{"formula": "orthorhombic Sr3Pt2Zn3 intermetallic", "sg": "Cmcm", "xc": "ML-r2SCAN", "imaginary part of the dielectric constant due to interband transitions at 5 eV": 3.4}
{"formula": "tetragonal Ga2Al2Ge (gallium aluminum germanide)", "sg": "P4/mbm", "xc": "ML-r2SCAN", "imaginary part of the dielectric constant due to interband transitions at 5 eV": 1.7}
{"formula": "tetragonal Mo3Fe34In5TiY3", "sg": "P4/mmm", "xc": "ML-r2SCAN", "imaginary part of the dielectric constant due to interband transitions at 5 eV": 7.2}
{"formula": "orthorhombic Sn2Au4Al intermetallic", "sg": "Pmna", "xc": "ML-r2SCAN", "imaginary part of the dielectric constant due to interband transitions at 5 eV": 4.5}
{"formula": "tetragonal Ge5ZnAu4", "sg": "P4/mmm", "xc": "ML-r2SCAN", "imaginary part of the dielectric constant due to interband transitions at 5 eV": 5.2}
{"formula": "Sr3Co4Sn4", "sg": "Immm", "xc": "ML-r2SCAN", "imaginary part of the dielectric constant due to interband transitions at 5 eV": 6.1}
{"formula": "Ca2Cu2H", "sg": "C2/c", "xc": "ML-r2SCAN", "imaginary part of the dielectric constant due to interband transitions at 5 eV": 3.4}
{"formula": "cubic SrZrPt4 intermetallic", "sg": "F-43m", "xc": "ML-r2SCAN", "imaginary part of the dielectric constant due to interband transitions at 5 eV": 6.6}
{"formula": "rhombohedral Sc3NbY3 intermetallic", "sg": "R-3", "xc": "ML-r2SCAN", "imaginary part of the dielectric constant due to interband transitions at 5 eV": 4.6}
{"formula": "tetragonal CuAgZn2 intermetallic", "sg": "P4/mmm", "xc": "ML-r2SCAN", "imaginary part of the dielectric constant due to interband transitions at 5 eV": 4.2}
{"formula": "tetragonal Fe8Ag intermetallic", "sg": "I4/mmm", "xc": "ML-r2SCAN", "imaginary part of the dielectric constant due to interband transitions at 5 eV": 5.4}
{"formula": "triclinic Cu4Cd6TiSc11Sr2", "sg": "P1", "xc": "ML-r2SCAN", "imaginary part of the dielectric constant due to interband transitions at 5 eV": 5.5}